Surrogate-model predictions

compound	method	interfacial work of separation [J/m^2]
TaSi2(10-11) (P6422)/FeNi(001) (P4/mmm) junction	ML-r²SCAN+rVV10	4.3
TaP(101) (I41md)/YH2(111) (Fm-3m) junction	ML-r²SCAN+rVV10	2.6
GeSe(100) (Pnma)/InSbS3(001) (Pnma) junction	ML-r²SCAN+rVV10	0.3
WC(10-10) (P-6m2)/Co(10-11) (P63/mmc) junction	ML-r²SCAN+rVV10	5